Estimated by a model fitted to DFT

ML-estimated HSE06 hybrid DFT gives As on O's site next to N on O's site in monoclinic HfO2 in P21/c a pairing energy (positive if bound) for Fermi level at the host's own trapped hole's level of -3.32 eV.

estimated HSE06 hybrid DFT predicts that O on C's site next to Te on Si's site in 4H-SiC in P63mc has a pairing energy (positive if bound) for O_C^{•} + Te_Si^{•} → (O_C-Te_Si)^{••} of 2.17 eV.